These calculated values have been blurred a little, so none is exact.

According to approximate hybrid DFT (HSE06), the migration barrier in the (0 0 1) plane for Ta_{i} migration in zinc oxide (triply positive) (remark: In r2SCAN a form with the displaced host atom further from the guest, or the host further rearranged, lies up to 0.6 eV below the lowest compact form; In r2SCAN, at the highest saddle, a mostly filled level lies 0.18 eV above the host's conduction edge, so with that method's gap the defect may not hold this charge there) equals about 1.8 eV.
The segregation energy per defect that approximate DFT (r2SCAN) assigns to a Σ27(115) grain boundary in Cu with S in hole 1 and S for its roomy atom, in a 2-fold cell is -0.89 eV.
With the approximate hybrid DFT (HSE06) functional, the segregation energy from bulk Ge for substitutional N on the Ge site at the GaAs/Ge(001) interface (1.55·10¹⁴ at./cm²) works out to -0.4 eV.
For the hole injection barrier of the 1L h-BN/Zr(10-10) interface, approximate r2SCAN+rVV10 with HSE06 band edges yields 3.96 eV.
For the magnesium-carbon pair (Mg_{Hf}–C_{O}) in monoclinic hafnium oxide (remark: the host may rearrange around C_O–Mg_Hf(+4); C_O–Mg_Hf(+4) may not be converged; the host may rearrange around C_O(+6); C_O(+6) may not be converged), the approximate hybrid DFT (HSE06) pairing energy for C_{O}^{+6} + Mg_{Hf}^{-2} -> (C_{O}–Mg_{Hf})^{+4} (isolated defects minus complex) is about 4.1 eV.
Evaluating the segregation energy E_seg from the GaAs interior for a substitutional Te impurity (As or P site) at the In0.5Ga0.5P/GaAs(001) interface (1.56·10¹⁴ at./cm²) with approximate hybrid DFT (HSE06) gives about 0.06 eV.
We report the approximate hybrid DFT (HSE06) change in ΔE_v and ΔE_c (Si0.5Ge0.5 − Si) for the Si0.5Ge0.5/Si(111) heterostructure with an interfacial Ge or Si atom replaced by C (1.95·10¹⁴ at./cm²) (remark: the alloy is an ordered stand-in) as about -0.10 eV.
Density functional theory with approximate hybrid DFT (HSE06) puts the (−1/−2) charge transition level below the CBM for the vacancy-tellurium pair (V_{Ga}–Te_{As}) in gallium arsenide at about 1.2 eV.
If approximate hybrid DFT (HSE06) is used for the oxygen-silicon pair (O_{i}–Si_{Hf}) in HZO (Pc, atomically ordered alloy), the resulting metastable (+1/0) charge transition level below the CBM is 4.0 eV.
Next is the germanium-germanium pair (Ge_{Y}–Ge_{Y}) in cubic yttrium oxide (Ia-3), where approximate DFT (r2SCAN) puts the pairing energy for Ge_{Y}^{+1} + Ge_{Y}^{+1} -> (Ge_{Y}–Ge_{Y})^{+2} (isolated defects minus complex) at 0.25 eV.
The approximate hybrid DFT (HSE06) functional places the highest solute-jump saddle-point energy E_sp for Hf migration by the vacancy mechanism in GeO2 (P42/mnm, rutile, on Ge's site, paired with a vacancy of Ge, charge -4) at about 3.12 eV.
For diffusion of oxygen-site carbon via oxygen vacancies in polar orthorhombic hafnium oxide (net charge 0), approximate DFT (r2SCAN) gives the upper limit of the migration energy for three-dimensional diffusion as 1.8 eV.
